Estimates, from a fitted model

# ML-estimated index of refraction; ML-estimated E_g [eV]; ML-estimated volume per atom [Å³/atom]; ML-estimated thermal conductivity κ [W/(m K)]; ML-estimated enthalpy of formation [eV/atom]
BrPSr₂ (R3̄m) | 2.35, 2.28, 31.7, 2.01, -1.82
As₂LaLi₂NaO₈ | 1.71, 5.28, 12.62, 1.86, -2.36
(NH4)2SnBr6 | 1.82, 2.87, 17.50, 1.07, -0.61
B₅Ca₂F₂₅Ge₃ | 1.41, 6.72, 13.74, 1.27, -2.98
S₄Tb₂Zn | 2.38, 2.75, 23.7, 2.33, -1.96
CaGaGeHO₅ | 1.79, 5.12, 11.00, 3.21, -2.29
SrIrGe3O9 | 1.84, 2.90, 13.59, 2.45, -1.93
Al₆RuTe₁₀ | 2.94, 1.30, 30.4, 1.36, -0.58
Ge₂O₆SrZn (R3̄) | 1.81, 4.50, 12.84, 3.16, -2.27
Cs2Cu2Se3O12 | 1.69, 2.75, 16.76, 1.80, -1.13
Sr0.4Yb0.6O | 2.21, 0.99, 15.51, 2.18, -3.22
Pb₀.₄₆₉₂Rh₀.₀₈₂₈Ca₀.₂₇₃Pd₀.₁₇₅F₂ (Fm3̄m) | 1.66, 3.11, 15.22, 1.03, -2.68
Pr3Al3Te2O13 | 1.95, 4.07, 13.67, 1.74, -2.94
Cl₃H₄MnN | 1.66, 4.90, 14.91, 1.40, -0.94
As₂N₂O₈Ti₃ | 2.23, 2.45, 12.77, 3.03, -2.13
NaBSi2O6 | 1.57, 7.57, 11.03, 3.32, -2.94